Estimates for ideal, clean interfaces

We ran ML-estimated r²SCAN+rVV10 on Fm-3m Pd(111) on Ia-3 In2O3(100) (remark: this method failed a lab check: work of separation) and found that its ideal work of separation is 1.75 J/m².
When a cubic NbC (100)/orthorhombic ScGe (111) junction is calculated with ML-estimated r²SCAN+rVV10, the ideal work of separation is 2.05 J/m².
When a pyrochlore Bi2Ir2O7 (110)/tetragonal Hf3Ge2 (110) junction is calculated with ML-estimated r²SCAN+rVV10, the ideal work of separation is 4.46 J/m².
We ran ML-estimated r²SCAN+rVV10 on a monoclinic TaSe3 (10-1)/monoclinic Ir4Si5 (001) junction and found that its ideal work of separation is 0.76 J/m².
We ran ML-estimated r²SCAN+rVV10 on a rhombohedral Y6WO12 (11-20)/rhombohedral MoS2 (0001) junction and found that its ideal work of separation is 0.44 J/m².
When F-43m InP(110) on P4/nmm BiOI(001) is calculated with ML-estimated r²SCAN+rVV10, the ideal work of separation is 0.25 J/m².
When a tetragonal Bi2O2Se (103)/tetragonal Bi2O2Te (103) junction is calculated with ML-estimated r²SCAN+rVV10, the ideal work of separation is 1.2 J/m².
We ran ML-estimated r²SCAN+rVV10 on Fm-3m Co(111) on Fm-3m TbTe(100) and found that its ideal work of separation is 2.19 J/m².
When a hexagonal AlN (10-10)/yellow TlI (010) junction is calculated with ML-estimated r²SCAN+rVV10, the ideal work of separation is 0.91 J/m².
We ran ML-estimated r²SCAN+rVV10 on a SiO2 (101) (I-42d)/layered LiNbO2 (0001) junction and found that its ideal work of separation is 1.31 J/m².
When a rhombohedral Ga2O3 (01-12)/hexagonal WS2 (0001) junction is calculated with ML-estimated r²SCAN+rVV10, the ideal work of separation is 0.44 J/m².
We ran ML-estimated r²SCAN+rVV10 on Pm-3m CoGa(110) on F-43m ZnTe(110) (remark: this method failed a lab check: work of separation) and found that its ideal work of separation is 1.02 J/m².
We ran ML-estimated r²SCAN+rVV10 on a hexagonal WC (11-20)/hexagonal close-packed Lu (0001) junction and found that its ideal work of separation is 4.07 J/m².
We ran ML-estimated r²SCAN+rVV10 on a cubic YIr2 (111)/rhombohedral Bi2Se3 (0001) junction (remark: this method failed a lab check: work of separation) and found that its ideal work of separation is 2.03 J/m².
We ran ML-estimated r²SCAN+rVV10 on Hf(0001) on SiC(110) (zinc blende structure) (remark: this method failed its lab check) and found that its ideal work of separation is 4.1 J/m².
When K (110) deposited on LaScO3 (010) (orthorhombic perovskite structure) is calculated with ML-estimated r²SCAN+rVV10 (remark: this method failed a lab check: a work of adhesion's change between two substrates), the ideal work of separation is 0.82 J/m².
When Fm-3m NbC(100) on P213 CoSi(100) is calculated with ML-estimated r²SCAN+rVV10, the ideal work of separation is 2.85 J/m².
We ran ML-estimated r²SCAN+rVV10 on a cubic Ir3Ge7 (100)/MgCu2-type ZrW2 (100) junction and found that its ideal work of separation is 4.14 J/m².
We ran ML-estimated r²SCAN+rVV10 on a cubic Pd3Sn (110)/tetragonal ZnSiAs2 (110) junction (remark: this method failed a lab check: work of separation) and found that its ideal work of separation is 2.09 J/m².
When a CrB-type TaB (111)/α-Co2Si (101) junction is calculated with ML-estimated r²SCAN+rVV10, the ideal work of separation is 5.42 J/m².
We ran ML-estimated r²SCAN+rVV10 on a monoclinic CoGe (001)/cubic CeO2 (111) junction (remark: this method failed a lab check: work of separation) and found that its ideal work of separation is 1.71 J/m².
When a full-Heusler Co2MnAl (111)/hexagonal MoSe2 (0001) junction is calculated with ML-estimated r²SCAN+rVV10 (remark: this method failed a lab check: work of separation), the ideal work of separation is 1.41 J/m².
We ran ML-estimated r²SCAN+rVV10 on a rhombohedral BaTiO3 (11-20)/tetragonal CuGaSe2 (110) junction and found that its ideal work of separation is 1.09 J/m².
We ran ML-estimated r²SCAN+rVV10 on a tetragonal CuAu (001)/orthorhombic NiSi (111) junction and found that its ideal work of separation is 3.52 J/m².
When a trigonal TiSe2 (0001)/orthorhombic TiSi (110) junction is calculated with ML-estimated r²SCAN+rVV10, the ideal work of separation is 0.88 J/m².
We ran ML-estimated r²SCAN+rVV10 on a monoclinic NbSb2 (20-1)/t-HfO2 (001) junction (remark: this method failed a lab check: work of separation) and found that its ideal work of separation is 0.83 J/m².
When a rock-salt NbN (100)/sodalite-type Ca4Al6O13 (100) junction is calculated with ML-estimated r²SCAN+rVV10 (remark: this method failed a lab check: work of separation), the ideal work of separation is 1.84 J/m².
When a cubic Laves phase LuIr2 (110)/cubic Cs2TeCl6 (110) junction is calculated with ML-estimated r²SCAN+rVV10 (remark: this method failed a lab check: work of separation), the ideal work of separation is 1.65 J/m².
We ran ML-estimated r²SCAN+rVV10 on a tetragonal TiAl3 (001)/tetragonal RbN3 (001) junction (remark: this method failed a lab check: work of separation) and found that its ideal work of separation is 1.36 J/m².
We ran ML-estimated r²SCAN+rVV10 on a cubic VN (100)/cubic LaMg2 (100) junction and found that its ideal work of separation is 1.63 J/m².
When a tetragonal CrO2 (100)/orthorhombic BaPdS2 (110) junction is calculated with ML-estimated r²SCAN+rVV10 (remark: this method failed a lab check: work of separation), the ideal work of separation is 0.94 J/m².
When a cubic ZnSe2 (100)/tetragonal SrTiN2 (001) junction is calculated with ML-estimated r²SCAN+rVV10, the ideal work of separation is 0.65 J/m².